Values estimated by a neural network for materials that may not exist (not first-principles results).

crystal & space group & case & method & remark & result \\
\hline
uzonite (tetraarsenic pentasulfide) & - & $\mathrm{H_{i}}$ center & an ML model of the study of a defect (r2SCAN+rVV10, against HSE06's band edges) & further charges may be stable & formation energy of the defect with the Fermi level at mid-gap, under growth conditions that favour it 1.36 eV \\
LuSi on Ga2AsP(110) & - & - & ML-r2SCAN with HSE06 band edges & this method failed a lab check & electron barrier height 0.95 eV \\
tetragonal V$_{16}$O$_{25}$ & I-42m, No. 121 & - & ML-r2SCAN & - & predicted band gap 0.00 eV \\
trigonal Zr$_2$Si$_2$GeIrO$_{12}$ & P3m1, No. 156 & - & ML-r2SCAN & - & formation energy -2.60 eV per atom \\
hexagonal aluminum & P6$_3$/mmc, No. 194 & aluminum diffusion via vacancies, path: the easiest & ML-r2SCAN on a learned potential's paths & - & E$_m$ 0.57 eV \\
monoclinic NiMgSb$_2$O$_7$ & P2/c, No. 13 & - & ML-r2SCAN & - & m$_h$* 8.2 m_e \\
PbHfO$_3$/Ca$_{0.5}$Pb$_{0.5}$Sn$_{0.75}$Ge$_{0.25}$O$_3$ heterostructure on a (001) LaInO$_3$ substrate & - & - & an ML model of a dielectric-dependent hybrid + SOC & this method failed a lab check & ΔE$_c$ (second layer relative to the first layer) -0.92 eV \\
amorphous Si69Sr20Al11 oxynitride with 21% N & - & - & ML-r2SCAN & a learned potential made the glass & predicted bandgap with tail states 3.62 eV \\
Ru(0001) on CaMoO4(001) (scheelite structure) & - & - & ML-r2SCAN+rVV10 & this method failed a lab check & interface separation energy 1.10 J/m² \\
Mn16V24C7I & Pm & (20-1) surface & ML-r2SCAN & - & surface formation energy 2.13 J/m² \\
Ba2Pt6SiAs & R-3m & (01-12) surface & ML-r2SCAN & - & surface formation energy 0.88 J/m² \\
monoclinic Ca$_5$In$_5$Te$_3$P$_5$S$_2$ & C2, No. 5 & $\mathrm{V_{Ca}}$ center, in the growth that favours it most & ML-r2SCAN+rVV10 with HSE06 band edges & further charges may be stable & ΔH$_f$ (E$_F$ = E$_{VBM}$ + E$_g$/2) 1.29 eV \\
MnCo2Zn & P4/mmm & - & ML-HSE06 & - & predicted band gap 0.00 eV \\
tetragonal K$_2$SeI$_6$ & I4/m, No. 87 & - & ML-HSE06 & - & high-frequency dielectric constant 5.98 \\
LaGa7Sb8 & F-43m & (100) surface, from the bulk band edges & ML-HSE06 & - & VBM depth below vacuum 4.47 eV \\
orthorhombic Ca$_2$Ga$_2$O$_5$ & P222$_1$, No. 17 & - & ML-HSE06 & - & high-frequency dielectric constant 3.33 \\
amorphous SiO$_2$/HfO$_2$ gate stack with 75% V–25% Cs oxide dipole layer & - & - & ML-r2SCAN & a learned potential made the glass; this method failed a lab check; the HfO2 is largely crystalline & V$_t$ shift -0.878 V \\
triclinic DyYGaAlO$_6$ & P-1, No. 2 & - & ML-r2SCAN+rVV10 & - & electron effective mass 0.56 m_e \\
amorphous Ga75Al25 oxide & - & - & ML-r2SCAN & a learned potential made the glass & energy of formation -2.46 eV per atom \\
MgSTe (Te content 25%)/InP heterostructure on a (001) AlP$_{0.3125}$Sb$_{0.6875}$ substrate & - & - & ML-HSE06 + SOC & this method failed a lab check & ΔE$_v$ (first layer relative to the second layer) -0.76 eV \\
RbSrVS4 & P21/m & (31-1) surface & ML-r2SCAN & - & surface formation energy 0.22 J/m² \\
CrHf2N2 & I4/mmm & - & ML-r2SCAN, quasi-harmonic to first order & - & α$_V$/3 at 300 K (r2SCAN) 6.2 ×10⁻⁶ K⁻¹ \\
K3RbMo2O8 & P-3m1 & - & ML-r2SCAN & - & m$_h$* 8.8 m_e \\
I-42d AgInS2(110) on P42/nmc HfO2(101) & - & - & ML-r2SCAN+rVV10 with HSE06 band edges & - & ΔE$_v$ (film relative to the substrate) 2.36 eV \\